# Estimates from a network trained on simulations

4H-SiC with an a-Al$_{0.5}$Sr$_{0.5}$O$_{0.91}$N$_{0.23}$ overlayer
functional: ML-r2SCAN with hybrid band edges
remark: a learned potential made the glass; this method failed a lab check
electron injection barrier: 0.20 eV

Cu$_3$Hf (Immm), (130) face
functional: ML-r2SCAN+rVV10
E$_{vac}$ − E$_F$: 4.26 eV

InMg$_2$Pd$_6$Rh$_3$ (P4/mmm)
functional: ML-r2SCAN meta-GGA
predicted energy gap: 0.00 eV

Al$_2$GeSe (I$\bar{4}$2d), (110) face, from the bulk band edges
functional: ML-HSE06 hybrid DFT
ionization potential: 5.44 eV

amorphous Ga26S55Te19
functional: ML-HSE06 hybrid DFT
remark: a learned potential made the glass
predicted electronic gap not counting tail states: 1.72 eV

FeO$_3$Y (R3c)
functional: ML-r2SCAN+U, with HSE06's ε∞
static k value: 21.3

film of Ti(0001) on MgGa$_2$O$_4$(001)
functional: ML-r2SCAN+rVV10
remark: this method failed a lab check
work of separation: 2.60 J/m^2

Mn (I$\bar{4}$3m), In in dilute solid solution
functional: ML-r2SCAN meta-GGA
heat of solution ΔH$_{sol}$ from the pure element: -0.15 eV

TiAl$_3$(101) on top of Cs$_2$PtC$_2$(10$\bar{1}$0)
functional: ML-r2SCAN+rVV10 with HSE06 band edges
remark: this method failed a lab check
E$_c$ − E$_F$ at the interface: 1.20 eV

Rb$_2$S$_4$W (Pnma), (101) face, from the bulk band edges
functional: ML-HSE06 hybrid DFT
ionization potential: 5.86 eV

Ni$_4$SiZn$_2$ (P4/mmm)
functional: ML-r2SCAN meta-GGA
shear modulus: 66 GPa

H$_{26}$IN$_3$O$_3$Ru$_{26}$ (P1)
functional: ML-HSE06 hybrid DFT
predicted energy gap: 0.08 eV

ordered GaSb$_{0.5}$As$_{0.5}$ (I$\bar{4}$2d), substitutional Pd impurity at the Ga site, in the growth that favours it most
functional: ML-r2SCAN+rVV10 with HSE06 band edges
remark: further charges may be stable
defect formation energy E^f for a mid-gap Fermi level: 2.09 eV

C$_{24}$H$_{26}$O$_6$S$_2$ (P$\bar{1}$)
functional: ML-r2SCAN+rVV10
effective mass of electrons: 6.0 mₑ

Ag2ZnSiTe4 (I-4), Mn on Zn's site
functional: ML-HSE06 hybrid DFT
remark: further charges may be stable
charge-state transition level (0/−1) referenced to the VBM: 1.55 eV

GeO$_8$Zr$_3$ (I$\bar{4}$2m), substitutional Sb impurity at the Ge site, in the growth that favours it most
functional: ML-r2SCAN with HSE06 band edges
remark: further charges may be stable
defect formation energy E^f for a mid-gap Fermi level: 0.59 eV

LiGaS2 (Pca21), (010) surface
functional: ML-r2SCAN meta-GGA
ionization potential: 6.60 eV

In$_{0.9375}$Al$_{0.0625}$As$_{0.875}$Sb$_{0.125}$/AlAs heterojunction, coherently strained to (001)-oriented GaAs
functional: ML-HSE06 with spin–orbit coupling
remark: this method failed a lab check
conduction band offset E$_c$(AlAs) − E$_c$(In$_{0.9375}$Al$_{0.0625}$As$_{0.875}$Sb$_{0.125}$): 0.66 eV

Al$_4$Bi$_2$O$_{10}$Sr (P$\bar{1}$), (010) face, from the bulk band edges
functional: ML-r2SCAN meta-GGA
ionization potential: 6.02 eV

Na$_2$O$_6$SiW (P2$_1$/c)
functional: ML-HSE06 hybrid DFT
predicted energy gap: 3.98 eV

In$_{0.125}$Al$_{0.875}$As$_{0.0625}$P$_{0.125}$Sb$_{0.8125}$/In$_{0.4375}$Al$_{0.5625}$As$_{0.5}$Sb$_{0.5}$ heterojunction, coherently strained to (001)-oriented InAs
functional: ML-HSE06 with spin–orbit coupling
remark: this method failed a lab check
conduction band offset E$_c$(In$_{0.4375}$Al$_{0.5625}$As$_{0.5}$Sb$_{0.5}$) − E$_c$(In$_{0.125}$Al$_{0.875}$As$_{0.0625}$P$_{0.125}$Sb$_{0.8125}$): -0.32 eV

CoFeSi$_2$ (P2$_1$), (102) face
functional: ML-r2SCAN meta-GGA
E$_{vac}$ − E$_F$: 4.88 eV

N$_2$RuZn (Pna2$_1$)
functional: ML-r2SCAN+rVV10
B$_0$: 189 GPa

Ag$_3$F$_7$Pb (P$\bar{1}$)
functional: ML-HSE06 hybrid DFT
optical dielectric constant: 3.19